Machine-learning estimates, not calculations

cubic Li₂S(110) on a hexagonal CuScO₂(112̄2) substrate / ML-r²SCAN+rVV10 / work of interfacial separation 1.2 J/m^2
cubic Si(110) on a cubic KNiF₃(100) substrate / ML-r²SCAN+rVV10 / work of interfacial separation 0.6 J/m^2
P4/nmm PbBrF(001) on P42/mnm SnO2(100) / ML-r²SCAN+rVV10 / work of interfacial separation 0.3 J/m^2
Rh(001)/Si-terminated A15-type Mo₃Si(110) stack / ML-r²SCAN+rVV10 (remark: this method has passed no lab check, and failed one on pairs that react) / work of separation (WoS) 5 J/m^2
AuCu3-type TmIn₃(111) on a rosiaite-type PbSb₂O₆(112̄0) substrate / ML-r²SCAN+rVV10 (remark: this method failed a lab check: work of separation) / work of interfacial separation 2.3 J/m^2
hexagonal Re(0001) on a cubic LaPd₃(111) substrate / ML-r²SCAN+rVV10 / work of interfacial separation 3.2 J/m^2
cubic GaSb(110) on a trigonal ZrS₂(0001) substrate / ML-r²SCAN+rVV10 / work of interfacial separation 0.2 J/m^2
TiAl(101)/rock salt-type VC(001) stack / ML-r²SCAN+rVV10 (remark: this method has passed no lab check, and failed one on pairs that react) / work of separation (WoS) 3.2 J/m^2
α-Ga(001) on an orthorhombic HfSi(001) substrate / ML-r²SCAN+rVV10 / work of interfacial separation 2 J/m^2
hexagonal WN(101̄0) on a cubic SrO(100) substrate / ML-r²SCAN+rVV10 (remark: this method failed a lab check: work of separation) / work of interfacial separation 0.8 J/m^2
trirutile ZnSb₂O₆(100) on an orthorhombic InI(010) substrate / ML-r²SCAN+rVV10 / work of interfacial separation 0.6 J/m^2
orthorhombic ScSi(010) on a rhombohedral RbLuS₂(101̄4) substrate / ML-r²SCAN+rVV10 (remark: this method failed a lab check: work of separation) / work of interfacial separation 1 J/m^2
orthorhombic Sr₂Ta₂O₇(010) on a spinel Co₃O₄(110) substrate / ML-r²SCAN+rVV10 / work of interfacial separation 1.3 J/m^2
orthorhombic AuSn₄(001) on a monoclinic Co₂Al₉(001) substrate / ML-r²SCAN+rVV10 / work of interfacial separation 1.8 J/m^2
cubic ScPt₃(111) on a cubic Laves phase YPt₂(111) substrate / ML-r²SCAN+rVV10 / work of interfacial separation 3.9 J/m^2
cubic CsPbCl₃(100) on a cubic Cu₃TaSe₄(100) substrate / ML-r²SCAN+rVV10 / work of interfacial separation 0.6 J/m^2
rhombohedral PdCoO₂(0001) on a tetragonal BaMoO₄(101) substrate / ML-r²SCAN+rVV10 (remark: this method failed a lab check: work of separation) / work of interfacial separation 1.2 J/m^2
Fm-3m Co(110) on Pnnm CrB4(001) / ML-r²SCAN+rVV10 / work of interfacial separation 4.2 J/m^2
P-6m2 WC(10-10) on F-43m NbRuSb(100) / ML-r²SCAN+rVV10 (remark: this method failed a lab check: work of separation) / work of interfacial separation 3.3 J/m^2
Pm-3n Nb3Pt(111) on P-3m1 PtTe2(0001) / ML-r²SCAN+rVV10 / work of interfacial separation 2.7 J/m^2
cubic SrHg(111) on an α-SeO₂(100) substrate / ML-r²SCAN+rVV10 (remark: this method failed a lab check: work of separation) / work of interfacial separation 2.2 J/m^2
orthorhombic Nb₂C(100) on a rhombohedral CuGaO₂(112̄0) substrate / ML-r²SCAN+rVV10 (remark: this method failed a lab check: work of separation) / work of interfacial separation 2.8 J/m^2
cubic NiAl(110) on a tetragonal Ni₂B(101) substrate / ML-r²SCAN+rVV10 / work of interfacial separation 3.9 J/m^2
Cd(0001)/rock salt-type MgO(110) stack / ML-r²SCAN+rVV10 (remark: this method failed a lab check: a work of adhesion's change between two substrates) / work of separation (WoS) 1 J/m^2
orthorhombic Ca₂Si(100) on a cubic RuSi(100) substrate / ML-r²SCAN+rVV10 / work of interfacial separation 2.2 J/m^2
P4/mmm MnIr(110) on P63/m Ti3Se4(10-10) / ML-r²SCAN+rVV10 / work of interfacial separation 2.1 J/m^2
α-Ta(100) on a NaCl-type HoS(100) substrate / ML-r²SCAN+rVV10 / work of interfacial separation 2.2 J/m^2
P-3m1 CaCd2Sb2(01-11) on C2/m Ca3V2O8(100) / ML-r²SCAN+rVV10 / work of interfacial separation 0.6 J/m^2
cubic ZrB₁₂(100) on a tetragonal SrTiN₂(001) substrate / ML-r²SCAN+rVV10 (remark: this method failed a lab check: work of separation) / work of interfacial separation 2.5 J/m^2
P42/mnm IrO2(110) on R-3m Y2C(0001) / ML-r²SCAN+rVV10 / work of interfacial separation 5.3 J/m^2
rhombohedral Sb(0001) on a monoclinic Pd₅B₂(100) substrate / ML-r²SCAN+rVV10 / work of interfacial separation 1.7 J/m^2
P63/mmc PtSb(10-11) on P4/mmm MnPt(110) / ML-r²SCAN+rVV10 / work of interfacial separation 2.8 J/m^2